* CrSi deposited on Si(110), with segregated Mo: ML-r2SCAN meta-GGA interface energy 1.13 J/m²
* TiSi deposited on ZnO(000-1): ML-r2SCAN meta-GGA interface energy -1.69 J/m²
* CuS2 deposited on In2AsP(001): ML-r2SCAN meta-GGA interface energy -0.09 J/m²
* HfGe2 deposited on InGaP2(110): ML-r2SCAN meta-GGA interface energy 0.38 J/m²
* ScPd deposited on Si(111), with segregated Te: ML-r2SCAN meta-GGA interface energy 0.21 J/m²
* PdIn deposited on β-Ga2O3(100): ML-r2SCAN meta-GGA interface energy 1.21 J/m²
* Ti5Ge3 deposited on AlSb(001): ML-r2SCAN meta-GGA interface energy 0.95 J/m²
* Ti3Rh5 deposited on AlN(000-1): ML-r2SCAN meta-GGA interface energy 2.36 J/m²
* La5Si3 deposited on GaN(10-10): ML-r2SCAN meta-GGA interface energy 0.08 J/m²
* HfAl3 deposited on Si(110), with segregated Pd: ML-r2SCAN meta-GGA interface energy 0.62 J/m²
* Ni2Ge on InGaP2(001): ML-r2SCAN meta-GGA interface energy 0.82 J/m²
* Tl deposited on AlGaN2(0001): ML-r2SCAN meta-GGA interface energy 1.60 J/m²
* Ti2Pd deposited on ZnS(001): ML-r2SCAN meta-GGA interface energy -0.12 J/m²
* Ni5Ga3 deposited on CdTe(001): ML-r2SCAN meta-GGA interface energy 1.06 J/m²
* PdBi2 deposited on CdTe(001): ML-r2SCAN meta-GGA interface energy 0.54 J/m²
* YAg deposited on β-Ga2O3(-201): ML-r2SCAN meta-GGA interface energy -5.28 J/m²